At the ML-r²SCAN level, Ti3HfSi4 [Pm, no. 6] shows an estimated E_gap of 0.00 eV.
According to ML-r2SCAN+rVV10, amorphous Ta43As38Sn19 oxide (remark: a learned potential made the glass) has an elastic modulus of 77 GPa.
According to ML-r2SCAN+rVV10, 2L-SrPS3 (remark: this method failed a lab check) has an energy per unit area required to separate the layers of 0.230 J m⁻².
At the ML-r2SCAN+U level, CoMgCa4Ge4O14 [P-4, no. 81] shows a modulus of elasticity in shear of 32.6 GPa.